{"formula": "Ti2Fe2O7", "sg": "P21/c", "case": "Fe_Ti defect", "xc": "ML-r2SCAN with HSE06 band edges", "remark": "further charges may be stable", "transition level above valence band (+1/0) [eV]": 1.35}